Machine-learning estimates, not calculations

Interstitial H next to interstitial Na in zinc-blende SiGe in F-43m (an ordered alloy) was studied in ML-HSE06, where its binding energy for E_F pinned at mid-gap equals 0.72 eV.
One C atom in place of a host N atom next to Ba at a site normally held by B in hexagonal BN was studied in ML-HSE06, where its complex binding energy, Ba_B(+1) + C_N(+1) → Ba_B–C_N(+2) equals 1.99 eV.